According to ML-HSE06+D3, BaHgO₂ (R-3m, No. 166) has an enthalpy of formation of -1.7 eV atom⁻¹.

At the ML-r²SCAN level, Zr₂Zn₃ (Cmcm, No. 63) shows an enthalpy of formation of -0.3 eV atom⁻¹.